Estimates for ideal, clean interfaces

{"compound": "NiSi(001)/Cu(100)", "method": "estimated r²SCAN+rVV10", "work of separation per unit area [J/m²]": 3.17}